{"compound": "LaTl2VGe2TeO13", "space_group": "P-1", "method": "ML-r2SCAN shifted to the HSE06 gap", "Abbe number": 19}
{"compound": "monoclinic CsKHgCl4", "space_group": "P2_1/m", "method": "ML-r2SCAN+rVV10 shifted to the HSE06 gap", "Abbe number": 29}